# Learned estimates of DFT results for real and hypothetical materials (not calculations)

At the ML-r2SCAN meta-GGA level, Au3Ho3Sb4 [No. 220] (remark: 4f levels left out) shows an estimated Eg of 0.81 eV.
At the ML-r2SCAN meta-GGA level, NaH2F3 [No. 62] shows an ε(0) of 5.13.
At the ML-r2SCAN with hybrid band edges level, a-Al0.9Sr0.1O1.24N0.14 on top of Ga2AsSb (remark: a learned potential made the glass; this method failed a lab check) shows a ΔEc (Al0.9Sr0.1O1.24N0.14 relative to Ga2AsSb) of 2.43 eV.
At the ML-RPBE level, the (011) facet of Cu11Ca3 [No. 71] shows an adsorption energy of atomic hydrogen at the GGA-RPBE level of -0.33 eV.
According to ML-r2SCAN+rVV10, the (10-12) facet of W6PoSe6S5 [No. 157] (from the bulk band edges) has an ionization energy of 5.01 eV.
At the ML-r2SCAN meta-GGA level, AlGaN2 (10-10) with an YPt2 overlayer shows an interface energy per unit area of 0.95 J m-2.
At the ML-r2SCAN meta-GGA level, the (110) surface of NaPH3NO3 [Cm] shows a surface energy γ of 0.41 J m-2.
At the ML-r2SCAN meta-GGA level, ZrTiGaGe2Ru [No. 46] shows a bulk modulus B of 151 GPa.
According to ML-r2SCAN meta-GGA, the (001) facet of Pb2RuNa [No. 63] has a vacuum work function of 3.63 eV.
At the ML-r2SCAN+rVV10 with HSE06 band edges level, a CuAl (11-2) contact on SrTiO3 (100), lattice match 4 (remark: this method failed a lab check) shows an n-type Schottky barrier height of 0.20 eV.
According to ML-r2SCAN+U, the (20-21) facet of In2ScCu6Lu3O12 [No. 162] has a surface energy γ of 1.02 J m-2.
At the ML-r2SCAN meta-GGA level, Pa and Li on each other's sites in Li2CaPaS4 [I-4m2] (charge: 0) shows a defect formation energy E_form of a closely spaced antisite pair of 1.29 eV.
According to ML-r2SCAN with hybrid band edges, a-Tb0.6Rh0.4O0.91N0.39 on top of 4H-SiC (remark: a learned potential made the glass; this method failed a lab check; 4f levels left out) has a ΔEc (Tb0.6Rh0.4O0.91N0.39 relative to 4H-SiC) of -0.59 eV.
According to ML-r2SCAN meta-GGA, the (100) surface of CuGePTe [Pmn21] has a surface energy γ of 0.45 J m-2.
At the ML-r2SCAN+rVV10 level, amorphous In73Mg12Ge9Zn6 oxide (remark: a learned potential made the glass) shows an energy of formation ΔEf of -1.88 eV atom⁻¹.
According to ML-r2SCAN meta-GGA, amorphous As78Y10La7Mg5 oxide (remark: a learned potential made the glass) has a per-atom formation energy of -2.17 eV atom⁻¹.